These calculated values have been blurred a little, so none is exact

## ordered Hf0.5Zr0.5O2 (Pc), C_O–Al_Hf, an ordered alloy
approximate DFT-HSE06 results
remark: the host may rearrange around C_O(+4)
binding energy of the complex (Al_Hf^{1-} + C_O^{4+} → (Al_Hf-C_O)^{3+}, positive means attraction): 2.75 eV

## wurtzite GaN (P6_3mc), Sc_Ga–P_N
approximate DFT-HSE06 results
remark: P_N–Sc_Ga(+6) can rearrange into a lower defect; P_N–Sc_Ga(+6) may not be converged
(6+/1+) thermodynamic transition level above the valence band edge: -0.26 eV

## bixbyite Y2O3 (Ia-3), migration of the Ge interstitial, +4 charge state
approximate DFT-r2SCAN results
barrier to long-range migration in three dimensions: 2.07 eV

## m-ZrO2, Nb_Zr–Cl_O
approximate DFT-HSE06 results
binding energy of the complex (Cl_O^{1-} + Nb_Zr^{1-} → (Cl_O-Nb_Zr)^{2-}, positive means attraction): 0.73 eV

## cubic CaF2, V_Ca–Y_Ca
approximate DFT-HSE06 results
(0/1-) thermodynamic transition level above the valence band edge: 1.65 eV

## ZnO (P63mc), Be migration by the vacancy mechanism, wurtzite, on Zn's site, paired with a vacancy of Zn, charge -2
approximate DFT-HSE06 results
barrier to long-range migration in three dimensions: 1.54 eV

## α-Al2O3 (R-3c), Ga on Al's site next to a vacancy of O
approximate DFT-HSE06 results
binding energy of the complex (Ga_Al^{0} + V_O^{2+} → (Ga_Al-V_O)^{2+}, positive means attraction): -0.13 eV

## low quartz (SiO2), H_i–Ge_Si
approximate DFT-HSE06 results
binding energy of the complex (Ge_Si^{0} + H_i^{1-} → (Ge_Si-H_i)^{1-}, positive means attraction): 0.53 eV

## monoclinic HfO2 (P21/c), Mg on Hf's site next to interstitial Li
approximate DFT-HSE06 results
remark: some electrons of Li_i(-1) may be the host's own
binding energy of the complex (E_F at the CBM, positive means attraction): 0.16 eV

## zinc-blende ZnS (F-43m), migration of the Ti interstitial, +1 charge state, unpaired electrons: 3
approximate DFT-HSE06 results
remark: If the spin changes on the way, to 1 unpaired electrons, the barrier in r2SCAN could be as low as 1.22 eV; If the spin changes on the way, to 1 unpaired electrons, the barrier in HSE06 could be as low as 1.34 eV
barrier to long-range migration in three dimensions: 1.48 eV

## diamond cubic Si (Fd-3m), C_Si–Bi_Si
approximate DFT-HSE06 results
binding energy of the complex (neutral defects, positive means attraction): 0.57 eV

## zircon (ZrSiO4), N_O–La_Zr
approximate DFT-HSE06 results
binding energy of the complex (La_Zr^{1-} + N_O^{0} → (La_Zr-N_O)^{1-}, positive means attraction): -0.07 eV

## bromellite (BeO), H_i–B_Be
approximate DFT-HSE06 results
binding energy of the complex (neutral defects, positive means attraction): 4.63 eV

## zinc-blende GaAs (F-43m), V_As–C_As
approximate DFT-HSE06 results
remark: v_As can rearrange into a lower defect
binding energy of the complex (neutral defects, positive means attraction): 1.49 eV

## 4H-SiC, V_Si–V_C
approximate DFT-HSE06 results
(2-/3-) thermodynamic transition level above the valence band edge: 2.91 eV

## β-Ga2O3 (C2/m), Li_Ga–Ca_Ga
approximate DFT-HSE06 results
remark: the host may rearrange around Ca_Ga–Li_Ga(+1)
(1+/0) thermodynamic transition level above the valence band edge: 0.43 eV

## bulk 2H-MoS2 (P6_3/mmc), migration of the Cr interstitial, +1 charge state, unpaired electrons: 5
approximate DFT-HSE06 results
migration barrier in the (0 0 1) plane: 0.68 eV

## zinc-blende GaSb (F-43m), migration of the W interstitial, neutral
approximate DFT-HSE06 results
remark: At the highest saddle the closed shell isn't the lowest electronic state; If the spin changes on the way, to 2 unpaired electrons, the barrier in r2SCAN in the smaller cell could be as low as 1.24 eV; In r2SCAN, in the smaller cell, this record's own spin lies at only 1.50 eV at the highest saddle of the path with 2 unpaired electrons; If the spin changes on the way, to 4 unpaired electrons, the barrier in HSE06 could be as low as 1.10 eV
barrier to long-range migration in three dimensions: 2.01 eV

## bixbyite In2O3 (Ia-3), N on O's site next to interstitial F
approximate DFT-HSE06 results
remark: N_O–F_i(+4) can rearrange into a lower defect; N_O–F_i(+4) may not be converged; N_O–F_i can rearrange into a lower defect; F_i can rearrange into a lower defect
binding energy of the complex (N_O^{4+} + F_i^{0} → (N_O-F_i)^{4+}, positive means attraction): 0.87 eV

## 2H-WS2, V_S–Cl_S
approximate DFT-HSE06 results
(0/1-) thermodynamic transition level above the valence band edge: 1.36 eV

## MgO (Fm-3m), N on O's site next to N on O's site
approximate DFT-HSE06 results
remark: N_O–N_O(+4) may not be converged
(4+/3+) thermodynamic transition level above the valence band edge: 0.34 eV

## C-type Sc2O3, V_O–N_O
approximate DFT-HSE06 results
(1+/0) thermodynamic transition level above the valence band edge: 3.81 eV

## cubic BN, S_N–O_N
approximate DFT-HSE06 results
binding energy of the complex (neutral defects, positive means attraction): 1.91 eV

## beta-Si3N4, Mg_Si–Mg_Si
approximate DFT-HSE06 results
remark: Mg_Si–Mg_Si(-4) may not be converged
(3-/4-) thermodynamic transition level above the valence band edge: 3.49 eV